Machine-learning estimates for real and hypothetical materials:

compound, symmetry, method, energy of formation [eV/atom]
TaTiC, "Pmmm, orthorhombic", ML-r²SCAN, -0.66
Pd6Tl3K4Se12Cl, "R3, rhombohedral", ML-HSE06, -0.70